Estimates for ideal, clean interfaces

compound & method & work per unit area to separate the interface into two free surfaces [J/m²] \\
\hline
trigonal TiTe$_{2}$(0001)/hexagonal Ti(10$\bar{1}$0) & surrogate r2SCAN+rVV10 & 2.09 \\